Estimated by a model fitted to DFT

tetragonal TiAl₃(112) on a tetragonal Mn₂Au(110) substrate
functional: ML-predicted r2SCAN+rVV10
work of separation: 3.1 J/m²

Al(111) on MgWO₄(−111)
functional: ML-predicted r2SCAN+rVV10
remark: this method failed a lab check: a work of adhesion's change between two substrates
work of separation: 0.9 J/m²

A15 W(100) on a cubic InP(110) substrate
functional: ML-predicted r2SCAN+rVV10
remark: this method failed a lab check: work of separation
work of separation: 2.9 J/m²

tetragonal Ta₂B(001) on a loellingite FeAs₂(101) substrate
functional: ML-predicted r2SCAN+rVV10
remark: this method failed a lab check: work of separation
work of separation: 4.4 J/m²

Fd-3m HfW2(100) on Im-3m Na(100)
functional: ML-predicted r2SCAN+rVV10
work of separation: 1.6 J/m²

P4/mbm Mo3B2(110) on I4/mmm MoSi2(101)
functional: ML-predicted r2SCAN+rVV10
work of separation: 5.2 J/m²

α-Tl(0001) on a CaCu5-type ThIr₅(0001) substrate
functional: ML-predicted r2SCAN+rVV10
work of separation: 2.6 J/m²

P63/mcm Hf5Al3N(10-10) on R-3m NaInSe2(10-14)
functional: ML-predicted r2SCAN+rVV10
remark: this method failed a lab check: work of separation
work of separation: 1.7 J/m²

face-centered cubic Ac(111) on a hexagonal Na₃Sb(10-10) substrate
functional: ML-predicted r2SCAN+rVV10
remark: this method failed a lab check: work of separation
work of separation: 0.6 J/m²

tetragonal Sr₂TiO₄(001) on a cubic FeS₂(100) substrate
functional: ML-predicted r2SCAN+rVV10
work of separation: 0.7 J/m²

cubic Cu₃VS₄(100) on an orthorhombic antiperovskite Ba₃GeO(010) substrate
functional: ML-predicted r2SCAN+rVV10
work of separation: 1.5 J/m²

face-centered cubic Rh(111) on a rhombohedral Ti₈C₅(0001) substrate
functional: ML-predicted r2SCAN+rVV10
work of separation: 6 J/m²

Pnma YAlO3(001) on R-3m KLaO2(10-14)
functional: ML-predicted r2SCAN+rVV10
work of separation: 0.9 J/m²

Ag(001) on tetragonal zirconia-type HfO₂(001)
functional: ML-predicted r2SCAN+rVV10
remark: this method failed a lab check: a work of adhesion's change between two substrates
work of separation: 0.7 J/m²

hexagonal YCu₅(11-21) on a monoclinic TaAs₂(10-1) substrate
functional: ML-predicted r2SCAN+rVV10
work of separation: 2.3 J/m²

cubic RuAl(100) on a tetragonal TaRu(110) substrate
functional: ML-predicted r2SCAN+rVV10
work of separation: 6.2 J/m²

tetragonal Ba₄Sb₂O(101) on a wolframite-type InNbO₄(010) substrate
functional: ML-predicted r2SCAN+rVV10
work of separation: 1.2 J/m²

C15 PrPt₂(110) on a cubic TaN(100) substrate
functional: ML-predicted r2SCAN+rVV10
work of separation: 2.4 J/m²

hexagonal Ti₂InN(0001) on an orthorhombic Bi₂GeO₅(100) substrate
functional: ML-predicted r2SCAN+rVV10
remark: this method failed a lab check: work of separation
work of separation: 4.7 J/m²

Ce(111) on Si-terminated V₃Si(111)
functional: ML-predicted r2SCAN+rVV10
remark: this method has passed no lab check, and failed one on pairs that react
work of separation: 3.2 J/m²

face-centered cubic Au(110) on a rhombohedral NaInS₂(10-14) substrate
functional: ML-predicted r2SCAN+rVV10
remark: this method failed a lab check: work of separation
work of separation: 1 J/m²

hexagonal Pt₂Si₃(10-10) on a bct In(101) substrate
functional: ML-predicted r2SCAN+rVV10
work of separation: 1.4 J/m²

CoAl(110) on IrO₂(101)
functional: ML-predicted r2SCAN+rVV10
remark: this method has passed no lab check, and failed one on pairs that react
work of separation: 3.6 J/m²

Ag(111) on Ca-terminated CaZrO₃(010)
functional: ML-predicted r2SCAN+rVV10
remark: this method failed a lab check: a work of adhesion's change between two substrates
work of separation: 0.8 J/m²